Rough figures, taken from calculations and perturbed at random

Within approximate HSE06, the complex formed by a silicon-on-hafnium substitution and the hafnium vacancy (SiHf–VHf) in monoclinic HfO2 (remark: the host may rearrange around Si_Hf–v_Hf(0); Si_Hf–v_Hf can rearrange into a lower defect; the host may rearrange around v_Hf(0)) is found to have a complex binding energy for neutral pair from neutral constituents (energy cost of separating the pair) of 1.19 eV.

Be on Si's site next to interstitial H in 4H-SiC (P63mc) was studied in approximate HSE06, where its complex binding energy for (Be_Si-H_i)[−] formed from Be_Si[2−] + H_i[+] (energy cost of separating the pair) equals 3.13 eV.

The complex formed by a chlorine-on-oxygen substitution and a tantalum-on-zirconium substitution (ClO–TaZr) in baddeleyite (ZrO2) was studied in approximate HSE06 (remark: the host may rearrange around Cl_O(+3)), where its complex binding energy for (Cl_O-Ta_Zr)[4+] formed from Cl_O[3+] + Ta_Zr[+] (energy cost of separating the pair) equals -0.47 eV.

Within approximate HSE06, the complex formed by a substitutional aluminum impurity and a substitutional indium impurity (AlSi–InSi) in Si is found to have a complex binding energy for neutral pair from neutral constituents (energy cost of separating the pair) of 0.97 eV.